Output of a DFT surrogate for materials that may not exist (not calculations)

interface of MgTe with GaAs on GaAs(110) by ML-HSE06 + spin-orbit coupling => estimated energy gap of MgTe 1.0 eV
BaB₄O₇ (barium tetraborate) in Cmcm, orthorhombic by ML-r2SCAN + spin-orbit coupling => r2SCAN band gap with spin-orbit coupling 7.0 eV